## Ga2SiS (I-42d), neutral S vacancy, S-rich conditions
ML-r2SCAN+rVV10 results
E_form: 3.68 eV

## AgLa3CS7 (P63), temp. 300 K
ML-r2SCAN meta-GGA results
κL (isotopically pure): 1.41 W/m·K

## SrY2In2 (Pnma), (210) surface
ML-r2SCAN meta-GGA results
surface formation energy: 0.86 J m⁻²

## amorphous Ge14Ag11P51S24
ML-r2SCAN+rVV10 results
remark: a learned potential made the glass
E: 45.1 GPa

## SrTb2PdO5 (P4/mbm), neutral Tb vacancy, Tb-rich
ML-r2SCAN meta-GGA results
E_form: 11.39 eV

## a-Se-Si-Sb (35 at.% Si and 7 at.% Sb, balance Se)
ML-r2SCAN meta-GGA results
remark: a learned potential made the glass
zero-frequency dielectric constant: 7.6

## H9IrAuC10Cl (P-1)
ML-r2SCAN+rVV10 results
electron effective mass m*: 1.39 m_e

## MnGaScO5 (P2)
ML-r2SCAN+U results
formation energy from the elements: -2.58 eV/atom

## Co (P63/mmc), isolated Mo solute atom
ML-r2SCAN meta-GGA results
enthalpy of dissolution of the solute from its elemental form: 0.48 eV

## CaCoO4B (Pccn), neutral B vacancy, B-rich conditions
ML-r2SCAN meta-GGA results
E_form: 8.48 eV

## NaCa2AlSe4 (Pmn21), (120) surface
ML-r2SCAN meta-GGA results
valence band maximum below the vacuum level: 5.01 eV

## amorphous Ge53Mo47 oxide
ML-r2SCAN meta-GGA results
remark: a learned potential made the glass
zero-frequency dielectric constant: 7.8

## Cu (P63/mmc), isolated Ir solute atom
ML-r2SCAN meta-GGA results
enthalpy of dissolution of the solute from its elemental form: 0.31 eV

## Nb3Rh on GaN(0001)
ML-r2SCAN with HSE06 band edges results
remark: this method failed a lab check
n-type barrier height: 0.60 eV

## C4H21NO6 (P21/m)
ML-r2SCAN meta-GGA results
shear modulus μ: 7.2 GPa

## VLaO4 (Pc)
ML-DD-r2SCANH with spin-orbit coupling results
predicted energy gap: 5.65 eV

## amorphous aluminum zirconium tungsten oxide (Zr/(Al+Zr+W) = 0.24, W/(Al+Zr+W) = 0.11)
ML-r2SCAN meta-GGA results
remark: a learned potential made the glass
zero-frequency dielectric constant: 12.2

## Bi2O2S (P21/m)
ML-r2SCAN+rVV10 results
hole eff. mass: 1.18 m_e

## Ag3Ca2Sr4Br3O6 (Cmc21)
ML-r2SCAN+rVV10 results
predicted energy gap: 1.91 eV

## cubic CdSe(111)A/TlBiS2(0001) junction
ML-r2SCAN+rVV10 results
remark: this method failed a lab check
interface separation energy: 0.47 J m⁻²

## C10H12N2O10Ni2 (Pm)
ML-r2SCAN+rVV10 results
formation energy from the elements: -0.70 eV/atom

## Zn5Ni (P-62m)
ML-r2SCAN, from the Fermi surface results
average plasma frequency: 7.34 eV

## KI (10-11) (P-3m1)
ML-r2SCAN+D4 results
surface formation energy: 0.18 J m⁻²

## interface of In0.25Al0.75As0.875P0.125 with Al0.3125Ga0.6875As0.875P0.125 on GaAs(001)
ML-HSE06+SOC results
remark: this method failed a lab check
conduction band discontinuity ΔEc (positive if higher in Al0.3125Ga0.6875As0.875P0.125): 0.14 eV

## a-Ge-Te (48 at.% Te, balance Ge)
ML-r2SCAN+D3 results
remark: a learned potential made the glass
formation energy per atom (ΔEf): 0.06 eV/atom

## Sr6ScAlB6O18 (R-3), Ba dopant on a Sr site, defect formation energy minimized over growth conditions
ML-r2SCAN with HSE06 band edges results
remark: further charges may be stable
defect formation energy E^f for a mid-gap Fermi level: 0.40 eV

## MgSiBi2Te5 (Fdd2), temp. 300 K
ML-r2SCAN+rVV10 results
κL (isotopically pure): 0.67 W/m·K

## Bi4Zr2Y2S6O7 (I4/mmm)
ML-r2SCAN meta-GGA results
εs: 85

## Rb3HfF7 (Cm)
ML-r2SCAN meta-GGA results
electron effective mass m*: 0.59 m_e

## monolayer MoSi2N4 on NbN(100)
ML-r2SCAN+rVV10 with HSE06 band edges results
remark: this method failed a lab check
n-type barrier height: -0.15 eV

## fcc Zn, isolated Mg solute atom
ML-r2SCAN meta-GGA results
enthalpy of dissolution of the solute from its elemental form: 0.01 eV

## Tl3ScO6 (Ia-3), (110) surface
ML-r2SCAN meta-GGA results
valence band maximum below the vacuum level: 6.16 eV